Surrogate-model predictions

bulk 2H-WSe2, S(i) in charge state 0
functional: estimated HSE06
energy barrier for diffusion (excluding formation): 1.02 eV

crystalline InGaZnO4, with Ga and Zn ordered in rows, rhenium replacing a zinc atom paired with a Se_O substitution
functional: ML-estimated HSE06
binding energy at E_F = the conduction band's bottom: 0.14 eV